# Estimates from a network trained on simulations

melt-quenched amorphous 78SiO2·14.6La2O3·7.3Sc2O3 | ML-r2SCAN with HSE06's shift (remark: a learned potential made the glass; this method failed a lab check) | estimated band gap energy by the Tauc method 6.44 eV
melt-quenched amorphous Al0.73Hf0.27O0.67N0.643 | ML-r2SCAN with HSE06's shift (remark: a learned potential made the glass; this method failed a lab check) | estimated band gap energy by the Tauc method 3.97 eV
melt-quenched amorphous 21.2La2O3·35.2SiO2·31.5HfO2·12.1TiO2 | ML-r2SCAN with HSE06's shift (remark: a learned potential made the glass; this method failed a lab check) | estimated band gap energy by the Tauc method 4.70 eV
amorphous Si84Zr16 oxide | ML-r2SCAN with HSE06's shift (remark: a learned potential made the glass; this method failed a lab check) | estimated band gap energy by the Tauc method 6.11 eV
amorphous As3Se81Te16 | ML-r2SCAN with HSE06's shift (remark: a learned potential made the glass; this method failed a lab check) | estimated band gap energy by the Tauc method 1.10 eV
amorphous Ti55Al45 oxide | ML-r2SCAN with HSE06's shift (remark: a learned potential made the glass; this method failed a lab check) | estimated band gap energy by the Tauc method 4.16 eV
melt-quenched amorphous Si0.8Mg0.2O0.635N0.776 | ML-r2SCAN with HSE06's shift (remark: a learned potential made the glass; this method failed a lab check) | estimated band gap energy by the Tauc method 5.06 eV
melt-quenched amorphous 39.9Y2O3·60.1HfO2 | ML-r2SCAN with HSE06's shift (remark: a learned potential made the glass; this method failed a lab check) | estimated band gap energy by the Tauc method 5.47 eV
amorphous Ti22P34Se44 | ML-r2SCAN with HSE06's shift (remark: a learned potential made the glass; this method failed a lab check) | estimated band gap energy by the Tauc method 1.45 eV
melt-quenched amorphous 53Ta2O5·20.9Al2O3·26.1BaO | ML-r2SCAN with HSE06's shift (remark: a learned potential made the glass; this method failed a lab check) | estimated band gap energy by the Tauc method 4.89 eV
amorphous B64Y21Ti15 oxide | ML-r2SCAN with HSE06's shift (remark: a learned potential made the glass; this method failed a lab check) | estimated band gap energy by the Tauc method 4.48 eV
melt-quenched amorphous 71.6GeO2·23.2TiO2·5.3La2O3 | ML-r2SCAN with HSE06's shift (remark: a learned potential made the glass; this method failed a lab check) | estimated band gap energy by the Tauc method 4.67 eV